Surrogate-model predictions

Crystal & Case & Method & Remark & -2/-3 thermodynamic level below the CBM [eV] \\
\hline
monoclinic HfO2 & one C atom in place of a host Hf atom as a nearest neighbour of a single Ag atom replacing Hf & ML-predicted HSE06 & shallow levels aren't counted & 3.52 \\